Estimates for ideal, clean interfaces

estimated r2SCAN+rVV10 run on P-3m1 MgI2(0001) on P42/mnm MnO2(110) finished: work of separation = 0.3 J/m2
estimated r2SCAN+rVV10 run on I4/mmm NbPd3(001) on P42/nmc ZrO2(001) (remark: this method failed a lab check: work of separation) finished: work of separation = 2.24 J/m2
estimated r2SCAN+rVV10 run on Be(0001) on ZnGa2O4(001) (spinel structure) (remark: this method failed a lab check: a work of adhesion's change between two substrates) finished: work of separation = 1.06 J/m2
estimated r2SCAN+rVV10 run on La₂TiO₅ (001) deposited on PbTi₃O₇ (100) finished: work of separation = 2.1 J/m2
estimated r2SCAN+rVV10 run on LaRu₂ (111) deposited on ZrAl₃ (001) finished: work of separation = 2.71 J/m2
estimated r2SCAN+rVV10 run on film of CuPd (110) on NiSi (210) (MnP type) (remark: this method has passed no lab check, and failed one on pairs that react) finished: work of separation = 3.5 J/m2
estimated r2SCAN+rVV10 run on Mg(0001) on Hf-ended SrHfO3(010) (orthorhombic perovskite structure) (remark: this method failed a lab check: a work of adhesion's change between two substrates) finished: work of separation = 0.81 J/m2
estimated r2SCAN+rVV10 run on Sr₂SnS₄ (100) deposited on RbSmS₂ (0001) finished: work of separation = 0.68 J/m2
estimated r2SCAN+rVV10 run on NaHoS₂ (10-14) deposited on AgI (110) finished: work of separation = 0.42 J/m2
estimated r2SCAN+rVV10 run on film of Al (111) on ZrSi₂ (001) (C49 type) (remark: this method has passed no lab check, and failed one on pairs that react) finished: work of separation = 2.15 J/m2
estimated r2SCAN+rVV10 run on YPd₃ (100) deposited on TiSi₂ (010) [Cmcm] finished: work of separation = 3.96 J/m2
estimated r2SCAN+rVV10 run on film of Os (0001) on PtCoO₂ (11−20) (delafossite type) (remark: this method has passed no lab check, and failed one on pairs that react) finished: work of separation = 3.04 J/m2
estimated r2SCAN+rVV10 run on film of La (111) on CaWO₄ (112) (scheelite type) (remark: this method failed a lab check: a work of adhesion's change between two substrates) finished: work of separation = 1.18 J/m2
estimated r2SCAN+rVV10 run on Mo (110) deposited on YNiSb (110) (remark: this method failed a lab check: work of separation) finished: work of separation = 3.39 J/m2
estimated r2SCAN+rVV10 run on Co₂FeAl (100) deposited on Hf₅Si₃ (10-10) finished: work of separation = 4.41 J/m2
estimated r2SCAN+rVV10 run on SrTl (110) deposited on AlB₂ (10-12) finished: work of separation = 1.74 J/m2